# Neural-network predictions (not simulated directly)

ML-DFT-r2SCAN run on HfNb14Zr (P212121) (remark: without LO-TO splitting) finished: highest-frequency Γ mode without LO–TO splitting = 243 1/cm
ML-DFT-r2SCAN run on F12Na6Nb (Imm2) (remark: without LO-TO splitting) finished: highest-frequency Γ mode without LO–TO splitting = 624 1/cm